# Properties predicted by machine learning for possibly hypothetical materials

[ML-DFT (r2SCAN)] SiO2–K2O–SrO glass (52.4 mol% SiO2, 19 mol% K2O, 28.6 mol% SrO) (remark: a learned potential made the glass): static dielectric constant = 8
[ML-DFT (r2SCAN)] Y2O3–Ta2O5–La2O3–HfO2 glass (51.9 mol% Y2O3, 17.6 mol% Ta2O5, 15.7 mol% La2O3, 14.8 mol% HfO2) (remark: a learned potential made the glass): static dielectric constant = 21
[ML-DFT (r2SCAN)] Ta2O5–Al2O3–TiO2 glass (55.6 mol% Ta2O5, 29.6 mol% Al2O3, 14.8 mol% TiO2) (remark: a learned potential made the glass): static dielectric constant = 15
[ML-DFT (r2SCAN)] amorphous Al67Hf18Ti15 oxide (remark: a learned potential made the glass): static dielectric constant = 13
[ML-DFT (r2SCAN)] B2O3–MgO–P2O5 glass (28.3 mol% B2O3, 55.1 mol% MgO, 16.7 mol% P2O5) (remark: a learned potential made the glass): static dielectric constant = 5.8
[ML-DFT (r2SCAN)] amorphous Sc79P21 oxide (remark: a learned potential made the glass): static dielectric constant = 15
[ML-DFT (r2SCAN)] Ta73N27 glass (at.%, ρ = 2.250 g/cm³) (remark: a learned potential made the glass): static dielectric constant = 18
[ML-DFT (r2SCAN)] amorphous Ge21Te61S18 (remark: a learned potential made the glass): static dielectric constant = 21